Surrogate-model predictions

4H-SiC, B on C's site next to I on Si's site; ML-estimated HSE06; binding energy of the pair in charge state +2: 2.6 eV